Rough figures, taken from calculations and perturbed at random

When Ta substituting for Hf with Zr substituting for Hf as its nearest neighbour in ferroelectric orthorhombic HfO2 is calculated with approximate HSE06, the ε(0/-1) − E_V is 4.75 eV.
When the Zn_Sn substitutional defect with the Zn-on-Sn substitution as its nearest neighbour in rutile SnO2 is calculated with approximate HSE06 (remark: Zn_Sn–Zn_Sn(-4) may not be converged), the -3/-4 ionization level above the VBM is 2.54 eV.
We ran approximate HSE06 on B on Mg's site next to F on O's site in rock-salt MgO (remark: B_Mg–F_O(-2) can rearrange into a lower defect; B_Mg–F_O can rearrange into a lower defect; at or just beyond a band edge in HSE06) and found that its thermodynamic charge transition level (-1/-2) from the valence band is 6.15 eV.
We ran approximate HSE06 on N on O's site in Hf0.5Zr0.5O2 in hafnia's polar orthorhombic form, with Hf and Zr in alternate (001) planes (remark: the host may rearrange around N_O(+5); N_O(+5) may not be converged) and found that its transition level above valence band (+5/+3) is 1.02 eV.